Surrogate-model predictions

{"formula": "hexagonal MgB2(0001) on a cubic Fe(110) substrate", "xc": "ML-predicted r²SCAN+rVV10", "separation work [J/m^2]": 5.55}
{"formula": "Ce(111) on top of Al-ended Ti2AlN(0001)", "xc": "ML-predicted r²SCAN+rVV10", "remark": "this method has passed no lab check, and failed one on pairs that react", "ideal work of separation (W_sep) [J/m^2]": 2.53}
{"formula": "β-Mo2N(001) on a cubic RbCaF3(100) substrate", "xc": "ML-predicted r²SCAN+rVV10", "remark": "this method failed a lab check: work of separation", "separation work [J/m^2]": 1.4}
{"formula": "Pm-3m HfIr3(111) on Pm-3m YPt3(111)", "xc": "ML-predicted r²SCAN+rVV10", "separation work [J/m^2]": 4.96}
{"formula": "hexagonal CdS(0001)B on a zinc-blende ZnTe(111)B substrate", "xc": "ML-predicted r²SCAN+rVV10", "separation work [J/m^2]": 0.59}
{"formula": "B2 PrMg(100) on a C15 ScNi2(100) substrate", "xc": "ML-predicted r²SCAN+rVV10", "separation work [J/m^2]": 2.81}
{"formula": "orthorhombic Cu3Sn(001) on a trigonal Sm2O2S(0001) substrate", "xc": "ML-predicted r²SCAN+rVV10", "remark": "this method failed a lab check: work of separation", "separation work [J/m^2]": 0.6}
{"formula": "cubic TaN(100) on a cubic BeS(100) substrate", "xc": "ML-predicted r²SCAN+rVV10", "remark": "this method failed a lab check: work of separation", "separation work [J/m^2]": 1.51}